1. amorphous Hf0.9B0.1O1.95 on 4H-SiC: ML-r²SCAN with hybrid band edges (remark: a learned potential made the glass; this method failed a lab check) electron barrier 1.0 eV
2. amorphous Si<sub>0.9</sub>Al<sub>0.1</sub>N<sub>1.3</sub> in contact with 1L WSe<sub>2</sub>: ML-r²SCAN with hybrid band edges (remark: a learned potential made the glass; this method failed a lab check) electron barrier 1.2 eV
3. amorphous Zr<sub>0.8</sub>Mg<sub>0.2</sub>O<sub>1.8</sub> in contact with GaN: ML-r²SCAN with hybrid band edges (remark: a learned potential made the glass; this method failed a lab check) electron barrier 1.5 eV
4. amorphous Ta<sub>0.6</sub>Tb<sub>0.4</sub>O<sub>2.1</sub> in contact with GaN: ML-r²SCAN with hybrid band edges (remark: a learned potential made the glass; this method failed a lab check; 4f levels left out) electron barrier 1.6 eV